Neural-network predictions for possibly hypothetical materials (not first-principles results)

Calculations on InSe₂O₅F (C222₁, No. 20) (T = 300 K) with ML-r2SCAN yield a κ_ph ∥ c of 1.55 W/(m K).
With ML-r2SCAN, we obtain for a neutral vacancy on the Ta sublattice (V_{Ta}) in Ta₂Pt₃S₈ (Pbam, No. 55) (Ta-rich) a change in total magnetic moment of 1.00 Bohr magnetons.